YNaNiF6 (#163) by ML-r²SCAN+U => electron effective mass 42 m_e
BaSr3Mn4O12 (#187) by ML-r²SCAN+U+rVV10 => electron effective mass 3.7 m_e
CsAuBr2Cl2 (#15) by ML-r²SCAN+rVV10 => electron effective mass 2.11 m_e
Ba3Er2O5F2 (P-1) by ML-DFT (r2SCAN) => electron effective mass 0.67 m_e
SrZnMgF6 (#163) by ML-DFT (r2SCAN) => electron effective mass 0.57 m_e
Rb2Y2HfSe6 (C2/m) by ML-r²SCAN+rVV10 => electron effective mass 0.68 m_e
Fe(NO2)(NO3)4 (#5) by ML-r²SCAN+rVV10 => electron effective mass 32 m_e
CsV2I5 (P21/c) by ML-r²SCAN+U => electron effective mass 10.0 m_e
BaNa2ZrF8 (#10) by ML-DFT (r2SCAN) => electron effective mass 10.4 m_e
Ba2In2O5 (Pmm2) by ML-DFT (r2SCAN) => electron effective mass 0.30 m_e
SrNdAlO4 (#107) by ML-DFT (r2SCAN) => electron effective mass 0.58 m_e
Cs3Li3U2MnCl18 (#163) by ML-r²SCAN+U => electron effective mass 29 m_e
Bi3AsSe3 (#11) by ML-r²SCAN, without spin-orbit coupling, over all directions => electron effective mass 0.182 m_e
C10H7BrFWO (#2) by ML-r²SCAN+rVV10 => electron effective mass 5.8 m_e
TlZrSbO6 (#102) by ML-r²SCAN+U => electron effective mass 0.38 m_e
C17H10ClRuO4 (P21) by ML-r²SCAN+rVV10 => electron effective mass 12.9 m_e
Ca2MgO3 (#31) by ML-r²SCAN+U => electron effective mass 0.51 m_e
Mo2SBr2 (#63) by ML-r²SCAN+rVV10 => electron effective mass 1.18 m_e
CsLiPtCl6 (#149) by ML-r²SCAN+rVV10 => electron effective mass 8.0 m_e
Zn2GeO3 (#4) by ML-DFT (r2SCAN) => electron effective mass 0.87 m_e
BaLaGaS4 (#11) by ML-DFT (r2SCAN) => electron effective mass 0.67 m_e
CaW(PO4)2 (C2/m) by ML-r²SCAN+U => electron effective mass 10.3 m_e
Ba2CuSnMn2F14 (#15) by ML-r²SCAN+U => electron effective mass 23.1 m_e
CaSr3Ta2N6 (C2/m) by ML-DFT (r2SCAN) => electron effective mass 0.40 m_e
Na2Sc2USe6 (#12) by ML-r²SCAN+rVV10 => electron effective mass 6.6 m_e
In2ReHgI4Cl6 (#52) by ML-r²SCAN+rVV10 => electron effective mass 4.3 m_e
InAsO4 (#62) by ML-r²SCAN+rVV10 => electron effective mass 0.33 m_e
C16H16ClNO2S (P-1) by ML-r²SCAN+rVV10 => electron effective mass 7.8 m_e
ErMoO4I (#2) by ML-DFT (r2SCAN) => electron effective mass 1.91 m_e
BAsO3 (#148) by ML-r²SCAN+rVV10 => electron effective mass 1.61 m_e
RbTlCdF6 (P312) by ML-DFT (r2SCAN) => electron effective mass 0.81 m_e
CaSnSe3 (#148) by ML-r²SCAN+rVV10 => electron effective mass 0.44 m_e